Rough figures, taken from calculations and perturbed at random

C (Fd-3m), Al on C's site next to N on C's site; approximate HSE06; ε(-1/-2) referenced to the valence band edge 4.79 eV
o-HfO2 (Pca21), vacancy on the O site beside Zr substituting for Hf; approximate HSE06; E(-1/-2) − E_VBM 5.44 eV
HfSiO4 (I41/amd), Si_Hf-V_O pair; approximate HSE06; ε(0/-1) referenced to the valence band edge 4.49 eV
Si-I, phosphorus in place of one silicon atom paired with a nickel atom at an interstitial site; approximate HSE06; location of ε(+1/0) above the valence band edge 0.95 eV
Hf0.5Zr0.5O2 in hafnia's polar orthorhombic form, with Hf and Zr in alternate (001) planes, Sr on Hf's site next to Y on Hf's site; approximate HSE06; energy of the 0/-1 transition above the valence band top 1.19 eV
4H-SiC (P63mc), nearest-neighbor pair of an O atom at an interstitial site and As on the Si site; approximate HSE06; +1/-1 ionization level above the VBM 2.09 eV
orthorhombic Si2N2O, complex of boron replacing a silicon atom and phosphorus replacing a silicon atom; approximate HSE06; +1/0 level, VBM-referenced 0.28 eV
zircon, ZrSiO4, nitrogen atom occupying an oxygen site; approximate HSE06; (0/-1) level measured from the valence band maximum 2.47 eV
low quartz (SiO2), extra, interstitial Na atom beside S in place of one O atom; approximate HSE06; transition level above valence band (0/-1) 5.57 eV
zinc-blende GaP, O on the P site next to O at a P site; approximate HSE06 (remark: the host may rearrange around O_P–O_P(0)); ε(0/-2) referenced to the valence band edge 1.6 eV
wurtzite GaN (P63mc), nearest-neighbor pair of substitutional lithium on the gallium sublattice and an aluminum atom occupying a gallium site; approximate HSE06; 0/-1 level relative to the VBM 1.16 eV
anatase TiO2 (I41/amd), substitutional Y on the Ti site next to one Mg atom in place of a host Ti atom; approximate HSE06 (remark: the host may rearrange around Mg_Ti–Y_Ti(+1); a lower state of Mg_Ti–Y_Ti(+1) may be missing; the host may rearrange around Mg_Ti–Y_Ti(0)); position of the +1/0 level above the VBM 0.69 eV
wurtzite AlN, 1NN complex of Mg on the Al sublattice with a single H interstitial; approximate HSE06; ε(0/-2) referenced to the valence band edge 3.86 eV
h-BN (P63/mmc), complex of Be in place of one B atom and a C_N substitution; approximate HSE06; +1/0 charge-state transition energy above the VBM -0.05 eV
tetragonal SrTiO3, Fe substituting for Ti; approximate HSE06 (remark: sensitive to the host's soft mode; the perfect host can distort, which the reference lacks); E(+1/-1) − E_VBM 0.98 eV
beta-Ga2O3, zinc substituting for gallium beside a magnesium atom occupying a gallium site; approximate HSE06; -1/-2 level, VBM-referenced 1.57 eV
CuAu-I ordered InGaAs2 (P-4m2), S occupying one As site as a nearest neighbour of a single Ga vacancy, an ordered alloy; approximate HSE06 (remark: S_As–v_Ga(0) may not be converged); 0/-1 level, VBM-referenced 0.08 eV
α-SnO, nearest-neighbor pair of nitrogen replacing an oxygen atom and a Ga_Sn substitution; approximate HSE06; (0/-2) level measured from the valence band maximum 0.45 eV
zinc-blende ZnS (F-43m), vacant S site paired with a missing S atom; approximate HSE06; 0/-2 thermodynamic level (from VBM) 2.7 eV
crystalline InGaZnO4, with Ga and Zn ordered in rows, Li occupying one Zn site paired with one Li atom in place of a host Zn atom at nearest-neighbour distance; approximate HSE06; position of the -1/-2 level above the VBM 0.71 eV
zinc-blende GaSb, Ga monovacancy immediately neighbouring Be on the Ga sublattice; approximate HSE06; transition level above valence band (-2/-3) 0.21 eV
bixbyite Sc2O3, missing O atom; approximate HSE06; transition level for 0/-1 relative to the VBM 5.24 eV
Cu2O (Pn-3m), N replacing an O atom; approximate HSE06; location of ε(0/-1) above the valence band edge 0.51 eV
bixbyite In2O3 (Ia-3), Ga_In-Zn_In complex; approximate HSE06; 0/-1 level relative to the VBM 1.11 eV
monoclinic ZrO2, nearest-neighbour pair of substitutional Si on the Zr site and Y substituting for Zr; approximate HSE06; thermodynamic 0/-1 level above the valence band 0.8 eV
rutile SnO2, complex of substitutional fluorine on the oxygen sublattice and nitrogen in place of one oxygen atom; approximate HSE06 (remark: F_O–N_O(+5) may not be converged; the host may rearrange around F_O–N_O(+5)); +5/+1 thermodynamic level (from VBM) 0.53 eV
bulk 2H-MoS2, W_Mo-V_Mo complex; approximate HSE06 (remark: W_Mo–v_Mo(-3) may not be converged); ε(-2/-3) − E_V 1.71 eV
fluorite CaF2, La_Ca-V_Ca complex; approximate HSE06 (remark: the host may rearrange around La_Ca–v_Ca(+1)); ε(+1/0) referenced to the valence band edge 1.21 eV
rhombohedral LaAlO3, nearest-neighbor pair of a H_i interstitial and a vacancy on the aluminum site; approximate HSE06 (remark: the host may rearrange around v_Al–H_i(0)); 0/-2 level, VBM-referenced 1.53 eV
2H-WS2 (P63/mmc), C substituting for S immediately neighbouring C occupying one S site; approximate HSE06; location of ε(-1/-2) above the valence band edge 0.72 eV
α-Al2O3, Y substituting for Al paired with Zr occupying one Al site at nearest-neighbour distance; approximate HSE06 (remark: some electrons of Y_Al–Zr_Al(-2) may be the host's own); transition level above valence band (-1/-2) 7.97 eV
diamond-cubic Ge (Fd-3m), substitutional C on the Ge site and one P atom in place of a host Ge atom on neighbouring sites; approximate HSE06; ε(+1/0) referenced to the valence band edge 0.21 eV